CuOF2 in C2 | ML-r2SCAN+U | effective mass of holes 16.9 m₀
RbBaVS4 in P21/m | ML-r2SCAN+rVV10 | effective mass of holes 1.40 m₀
Yb(IO3)3 in P21/c | ML-DFT (r2SCAN) | effective mass of holes 12.1 m₀
Cs₃RbO₃F₉ in P2₁3 | ML-DFT (r2SCAN) | effective mass of holes 31.0 m₀
KBiF₄ in I4̄ | ML-r2SCAN+rVV10 | effective mass of holes 3.3 m₀
SnP₄O₁₂ in C2/c | ML-DFT (r2SCAN) | effective mass of holes 11.7 m₀
Sr₂LaNi₂AlO₇ in Ima2 | ML-r2SCAN+U | effective mass of holes 1.05 m₀
C₁₂H₁₁BrN₂O in P1̄ | ML-r2SCAN+rVV10 | effective mass of holes 7.9 m₀